Machine-learning estimates, not calculations

In2O3 (Ia-3), substitutional Re on the In sublattice diffusing with a In vacancy [-3], bixbyite / ML-predicted HSE06 / migration enthalpy: 2.63 eV
crystalline InGaZnO4, with Ga and Zn ordered in rows, +1 state of interstitial Al atoms / ML-estimated r2SCAN / migration barrier: 1.16 eV
Y3Al5O12 (Ia-3d), N atom at an interstitial site in the -3 charge state, garnet / ML-HSE06 / rate-limiting migration barrier: 1.72 eV
ZnSe (F-43m), P_Zn-V_Zn pair carrying total charge -1, zinc-blende / surrogate HSE06 / migration barrier: 2.09 eV
WSe2 (P63/mmc), Be migration by the interstitial mechanism, bulk 2H, charge +2 / estimated r2SCAN / migration energy: 0.84 eV
ZrO2 (P42/nmc), +3 state of interstitial Co atoms, tetragonal / ML-predicted HSE06 / long-range migration barrier: 2.7 eV
SnO2 (P42/mnm), Fe atom at an interstitial site [+4], rutile / ML-r2SCAN / energy barrier for diffusion (excluding formation): 1.27 eV
GeO2 (P3121), 0 state of C interstitial, α-quartz / estimated HSE06 / hopping barrier for long-range diffusion: 2.34 eV
BAs, mobile interstitial Ca in charge state +2, zinc-blende / estimated r2SCAN / diffusion barrier: 1.87 eV
GaSb, Ti_i^+1, zinc-blende / surrogate HSE06 / long-range migration barrier: 1.31 eV
Ga2O3, P atom at an interstitial site, q = +1, β-phase / surrogate HSE06 / diffusion barrier: 1.11 eV
ZnO (P63mc), vacancy-assisted As on Zn sites (with V_Zn) [+1], wurtzite / ML-predicted HSE06 / activation energy for migration: 2.16 eV
ZnTe (F-43m), 0 state of Co atom at an interstitial site, zinc-blende / ML-estimated r2SCAN / migration barrier: 0.29 eV
β-Si3N4, +2 state of interstitially diffusing S / ML-r2SCAN / rate-limiting migration barrier: 0.66 eV
Sc2O3, mobile interstitial Hf in charge state +2, bixbyite / ML-r2SCAN / migration enthalpy: 2.28 eV
GaP, -2 state of Te_P + V_P complex, zinc-blende / surrogate r2SCAN / activation energy for migration: 3.34 eV